| Formula | Space group | Functional | Remark | Result |
|---|---|---|---|---|
| Ni2PTe2 (2L) | - | ML-r²SCAN+rVV10 | this method failed a lab check | separation work 0.36 J m⁻² |
| amorphous Y68Ta32 oxide | - | ML-r²SCAN+rVV10 | a learned potential made the glass | formation energy -3.6 eV/atom |
| Ni2PdSi2 | #127 | ML-r2SCAN | - | plasma energy 4.2 eV |
| LiGdSe2 | P1 | ML-r²SCAN and HSE06 | - | high-frequency dielectric constant ε_∞ 6.0 |